# ML estimates for materials that may not exist (not calculations)

## Rb4HgF6 in R-3c, interstitial H, in the growth that favours it most
ML-r2SCAN with HSE06 band edges results
remark: further charges may be stable
formation energy with Fermi level in mid gap: 0.82 eV

## MgZn2Co3N5 in No. 2
ML-r²SCAN results
energy of formation: -0.04 eV per atom